Machine-learning estimates, not calculations

Q: What does ML-predicted r²SCAN+rVV10 give for tetragonal NbGa$_{3}$(101) grown on tetragonal NbAs(001)?
A: The work of separation is 4.12 J/m².

Task: estimate the ML-predicted r²SCAN+rVV10 result for P63/mmc Cr2AlC(0001) on Pm-3m CsBr(110) (remark: this method failed a lab check: work of separation).
Answer: work of separation 0.47 J/m²

Task: estimate the ML-predicted r²SCAN+rVV10 result for cubic ErMg(100) grown on rhombohedral Zr$_{3}$O(10$\bar{1}$1).
Answer: work of separation 2.61 J/m²

Q: What does ML-predicted r²SCAN+rVV10 give for cubic V$_{3}$Sn(110) grown on cubic Ni$_{3}$Ge(110)?
A: The work of separation is 5.55 J/m².

Task: estimate the ML-predicted r²SCAN+rVV10 result for I4/mcm Hf2Ge(112) on Fd-3m SrPd2(111).
Answer: work of separation 3.06 J/m²

Q: What does ML-predicted r²SCAN+rVV10 give for cubic InTe(100) grown on tetragonal MoO$_{2}$(001)?
A: The work of separation is 0.93 J/m².

Task: estimate the ML-predicted r²SCAN+rVV10 result for tetragonal VNi$_{3}$(101) grown on tetragonal Ta$_{2}$B(101).
Answer: work of separation 5.82 J/m²

Task: estimate the ML-predicted r²SCAN+rVV10 result for cubic LaSb(100) grown on hexagonal NbB$_{2}$(0001).
Answer: work of separation 2.47 J/m²

Task: estimate the ML-predicted r²SCAN+rVV10 result for tetragonal NbAs(103) grown on orthorhombic PtSi(101).
Answer: work of separation 2.26 J/m²

Task: estimate the ML-predicted r²SCAN+rVV10 result for rhombohedral Bi$_{3}$Se$_{4}$(0001) grown on cubic Cs$_{2}$ZrCl$_{6}$(111) (remark: this method failed a lab check: work of separation).
Answer: work of separation 0.22 J/m²

Q: What does ML-predicted r²SCAN+rVV10 give for cubic Th(111) grown on orthorhombic NiSi(111)?
A: The work of separation is 3.67 J/m².

Q: What does ML-predicted r²SCAN+rVV10 give for P4/mmm Ba2Nb5O9(001) on Fd-3m LiGa(110)?
A: The work of separation is 1.26 J/m².

Task: estimate the ML-predicted r²SCAN+rVV10 result for Cmcm ZrSi2(010) on R-3m Sr2NBr(10-11) (remark: this method failed a lab check: work of separation).
Answer: work of separation 0.73 J/m²

Q: What does ML-predicted r²SCAN+rVV10 give for cubic CdF$_{2}$(111) grown on tetragonal ZrSiO$_{4}$(100)?
A: The work of separation is 1.35 J/m².

Task: estimate the ML-predicted r²SCAN+rVV10 result for orthorhombic InGaN$_{2}$(100) [wurtzite (11-20)] grown on orthorhombic SrSnO$_{3}$(010).
Answer: work of separation 3.13 J/m²

Q: What does ML-predicted r²SCAN+rVV10 give for cubic VN(100) grown on orthorhombic BaZnOS(010) (remark: this method failed a lab check: work of separation)?
A: The work of separation is 0.52 J/m².

Task: estimate the ML-predicted r²SCAN+rVV10 result for cubic Ca$_{3}$SnO(110) grown on rhombohedral Ba$_{2}$NF(10$\bar{1}$4).
Answer: work of separation 0.88 J/m²

Q: What does ML-predicted r²SCAN+rVV10 give for tetragonal CoSn$_{2}$(110) grown on cubic Pd$_{3}$Sn(100)?
A: The work of separation is 2.98 J/m².

Q: What does ML-predicted r²SCAN+rVV10 give for hexagonal LaCu$_{2}$(0001) grown on tetragonal CaWO$_{4}$(001) (remark: this method failed a lab check: work of separation)?
A: The work of separation is 1.12 J/m².

Task: estimate the ML-predicted r²SCAN+rVV10 result for cubic NaI(110) grown on tetragonal ZrO$_{2}$(101).
Answer: work of separation 0.53 J/m²

Q: What does ML-predicted r²SCAN+rVV10 give for cubic V$_{3}$Ge(110) grown on orthorhombic InOF(011) (remark: this method failed a lab check: work of separation)?
A: The work of separation is 2.96 J/m².

Q: What does ML-predicted r²SCAN+rVV10 give for orthorhombic Nb$_{5}$B$_{6}$(010) grown on cubic CdSe(110) (remark: this method failed a lab check: work of separation)?
A: The work of separation is 2.3 J/m².

Task: estimate the ML-predicted r²SCAN+rVV10 result for cubic NdTe(100) grown on cubic Bi$_{12}$SiO$_{20}$(100) (remark: this method failed a lab check: work of separation).
Answer: work of separation 1.51 J/m²

Q: What does ML-predicted r²SCAN+rVV10 give for tetragonal Co$_{2}$B(101) grown on orthorhombic NiSi(011)?
A: The work of separation is 4.28 J/m².

Task: estimate the ML-predicted r²SCAN+rVV10 result for P63/mmc MoTe2(0001) on F-43m YPtSb(110).
Answer: work of separation 0.63 J/m²

Q: What does ML-predicted r²SCAN+rVV10 give for Bi(0001) on B-ended VB2(0001) (aluminium diboride structure) (remark: this method has passed no lab check, and failed one on pairs that react)?
A: The work of separation is 0.9 J/m².

Task: estimate the ML-predicted r²SCAN+rVV10 result for hexagonal MoC(11$\bar{2}$0) grown on orthorhombic Ca$_{2}$Ge(100) (remark: this method failed a lab check: work of separation).
Answer: work of separation 1.8 J/m²

Task: estimate the ML-predicted r²SCAN+rVV10 result for tetragonal ZrO$_{2}$(001) grown on cubic KZnF$_{3}$(100).
Answer: work of separation 1.33 J/m²

Q: What does ML-predicted r²SCAN+rVV10 give for cubic NdCd(100) grown on hexagonal ZrNi$_{3}$(10$\bar{1}$0)?
A: The work of separation is 3.38 J/m².

Q: What does ML-predicted r²SCAN+rVV10 give for the VC(001) (rock salt structure)/TiAl(101) interface (remark: this method has passed no lab check, and failed one on pairs that react)?
A: The work of separation is 3.21 J/m².

Task: estimate the ML-predicted r²SCAN+rVV10 result for tetragonal In(101) grown on tetragonal Ba$_{2}$ZrS$_{4}$(110) (remark: this method failed a lab check: work of separation).
Answer: work of separation 0.52 J/m²

Task: estimate the ML-predicted r²SCAN+rVV10 result for tetragonal TaP(101) grown on cubic Al(100).
Answer: work of separation 2.74 J/m²